Estimates from a network trained on simulations (not simulated directly).

We ran ML-r²SCAN on amorphous (Al2O3)0.242(MgO)0.46(WO3)0.298 (remark: a learned potential made the glass) and found that its static dielectric constant is 10.
We ran ML-r²SCAN on amorphous Ge49Sb13Se38 (at.%) (remark: a learned potential made the glass) and found that its static dielectric constant is 23.
We ran ML-r²SCAN on amorphous (SnO2)0.63(TiO2)0.19(SrO)0.18 (remark: a learned potential made the glass) and found that its static dielectric constant is 15.
We ran ML-r²SCAN on amorphous K60Zr24Al16 oxide (remark: a learned potential made the glass) and found that its static dielectric constant is 11.
When amorphous Ge14Ga52Te18S16 is calculated with ML-r²SCAN (remark: a learned potential made the glass), the static dielectric constant is 19.
When amorphous Si63Na37 oxynitride with 28% N is calculated with ML-r²SCAN (remark: a learned potential made the glass), the static dielectric constant is 6.6.
We ran ML-r²SCAN on amorphous Hf48N37O15 (at.%, 2.454 g/cm3) (remark: a learned potential made the glass) and found that its static dielectric constant is 20.
We ran ML-r²SCAN on amorphous (B2O3)0.4(SiO2)0.3(TiO2)0.271(Al2O3)0.029 (remark: a learned potential made the glass) and found that its static dielectric constant is 5.4.
When amorphous Si0.41Y0.36Al0.23O1.2N0.34 is calculated with ML-r²SCAN (remark: a learned potential made the glass), the static dielectric constant is 11.
When amorphous Ga23Sb15Te62 (at.%) is calculated with ML-r²SCAN (remark: a learned potential made the glass), the static dielectric constant is 25.
We ran ML-r²SCAN on amorphous (Ta2O5)0.52(La2O3)0.48 (remark: a learned potential made the glass) and found that its static dielectric constant is 21.
We ran ML-r²SCAN on amorphous (Al2O3)0.414(HfO2)0.496(K2O)0.09 (remark: a learned potential made the glass) and found that its static dielectric constant is 11.